triclinic C₁₂H₁₂BF₂N₃O [P-1] by ML-r²SCAN -> hole effective mass 6.6 mₑ
tetragonal Mg₆Be₅Cd₉Te₈Se₁₂ [I-42m] by ML-r2SCAN+rVV10, without spin-orbit coupling, averaged at 300 K, over all directions -> direction-averaged hole mass 0.70 mₑ
triclinic Bi₂₅O₃₈ [P1] by ML-r²SCAN -> hole effective mass 11.1 mₑ
monoclinic Fr₂LaYPo₄ [Pm] by ML-r2SCAN+rVV10 -> hole effective mass 0.57 mₑ
monoclinic Sn(PO₃)₂ [P2₁/c] by ML-r²SCAN -> hole effective mass 3.9 mₑ
rhombohedral NdSbO₃ [R3m] by ML-r²SCAN -> hole effective mass 3.08 mₑ
cubic SbSBr [F-43m] by ML-r²SCAN -> hole effective mass 1.58 mₑ
TlAs4O6At [P6/mmm] by ML-r2SCAN+rVV10 -> hole effective mass 0.80 mₑ
Cs2AgBa(SCN)5 [Pmn21] by ML-r²SCAN -> hole effective mass 5.1 mₑ
monoclinic BaMgWF₇ [P2₁/c] by ML-r2SCAN+U -> hole effective mass 31.8 mₑ
monoclinic CoGa₂SO₆ [C2/c] by ML-r2SCAN+U -> hole effective mass 8.9 mₑ
rhombohedral KNaI₂ [R-3m] by ML-r2SCAN+rVV10 -> hole effective mass 1.96 mₑ
tetragonal Rb₅SmTiF₁₂ [P-4] by ML-r²SCAN -> hole effective mass 34 mₑ
tetragonal SrAgPoF [P4/nmm] by ML-r²SCAN -> hole effective mass 0.52 mₑ
orthorhombic K₂ScAg₄SbS₆ [Fdd2] by ML-r²SCAN -> hole effective mass 0.91 mₑ
triclinic K₂NaTlSn₂O₆ [P-1] by ML-r²SCAN -> hole effective mass 2.55 mₑ
rhombohedral Ag₂PbCdCl₆ [R3] by ML-r2SCAN+rVV10 -> hole effective mass 2.29 mₑ
monoclinic Sr₄PCl₅ [C2/m] by ML-r2SCAN+rVV10 -> hole effective mass 1.33 mₑ
tetragonal Sm₂Y₂Se₃O₃ [I-4m2] by ML-r²SCAN -> hole effective mass 0.67 mₑ
trigonal TlYSeO₆ [P312] by ML-r²SCAN -> hole effective mass 4.0 mₑ
orthorhombic SrHfZrF₁₀ [Pmma] by ML-r²SCAN -> hole effective mass 10.6 mₑ
monoclinic TiP₃N₆ [C2] by ML-r2SCAN+rVV10 -> hole effective mass 6.0 mₑ
orthorhombic Ba₂CrTiO₆ [Pmna] by ML-r2SCAN+U -> hole effective mass 4.0 mₑ
RbK3Cd2Ge2 [P-1] by ML-r²SCAN -> hole effective mass 1.51 mₑ
monoclinic Na₂SiS₃ [P2₁/c] by ML-r²SCAN -> hole effective mass 2.89 mₑ
Ti2(CN2)N2 [P-3m1] by ML-r2SCAN, averaged at 300 K, over all directions -> direction-averaged hole mass 1.00 mₑ
rhombohedral MgCdSe₂ [R3m] by an ML model of a calculation of effective masses (r2SCAN on HSE06's structure, without spin-orbit coupling) -> direction-averaged hole mass 0.93 mₑ
cubic Mg₄HfN₄ [I23] by ML-r²SCAN -> hole effective mass 3.11 mₑ
KDyMnSe3 [Cmcm] by ML-r2SCAN+rVV10 -> hole effective mass 2.59 mₑ
Ti3GeO8 [P2/c] by ML-r2SCAN+U -> hole effective mass 2.54 mₑ
rhombohedral Sr₃Ca₆GaSI₁₉ [R3m] by ML-r2SCAN+rVV10 -> hole effective mass 3.7 mₑ
CdRuTaO6 [P42nm] by ML-r²SCAN -> hole effective mass 3.6 mₑ